Estimated by a model fitted to DFT

bcc V(110)/monoclinic NbSe3(10-1) junction by ML-r²SCAN+rVV10 => W_sep 2.4 J/m2
tetragonal TiAl(110)/cubic Pd3Sn(110) junction by ML-r²SCAN+rVV10 => W_sep 3.6 J/m2
cubic ZrC(100)/orthorhombic Pd2B(110) junction by ML-r²SCAN+rVV10 => W_sep 2.1 J/m2
tetragonal TiAl3(001)/cubic CoSi2(111) junction by ML-r²SCAN+rVV10 => W_sep 3.3 J/m2
Pm-3n Mo3Ge(110) on R-3c Ga2O3(01-12) by ML-r²SCAN+rVV10 (remark: this method failed a lab check: work of separation) => W_sep 2.6 J/m2
orthorhombic BaPd(010)/B2 TiTc(110) junction by ML-r²SCAN+rVV10 => W_sep 1.7 J/m2
orthorhombic Ti9Se2(010)/cubic BaTe(100) junction by ML-r²SCAN+rVV10 (remark: this method failed a lab check: work of separation) => W_sep 0.9 J/m2
Ni(111)/Pd-ended delafossite-structured PdCoO2(0001) by ML-r²SCAN+rVV10 (remark: this method has passed no lab check, and failed one on pairs that react) => W_sep 4.8 J/m2
bcc Na(110)/orthorhombic SrNbO3(100) junction by ML-r²SCAN+rVV10 => W_sep 0.7 J/m2
F-43m BN(110) on Fd-3m ZnRh2O4(110) by ML-r²SCAN+rVV10 => W_sep 1.8 J/m2
cubic ScPd3(110)/hexagonal Pt2Si3(0001) junction by ML-r²SCAN+rVV10 => W_sep 3.5 J/m2
Nb(110)/orthorhombic perovskite-structured LaGaO3(120) by ML-r²SCAN+rVV10 (remark: this method failed a lab check: a work of adhesion's change between two substrates) => W_sep 2.3 J/m2
tetragonal CuAl2(110)/hexagonal Y5Ge3(10-10) junction by ML-r²SCAN+rVV10 => W_sep 2.4 J/m2
fcc Au(100)/hexagonal CrSi2(10-10) junction by ML-r²SCAN+rVV10 (remark: this method failed a lab check: work of separation) => W_sep 2.8 J/m2
Zr(0001)/rock salt-structured SrO(001) by ML-r²SCAN+rVV10 (remark: this method failed a lab check: a work of adhesion's change between two substrates) => W_sep 1.4 J/m2
rhombohedral Ba3Nb2O8(0001)/trigonal MgBr2(0001) junction by ML-r²SCAN+rVV10 => W_sep 0.2 J/m2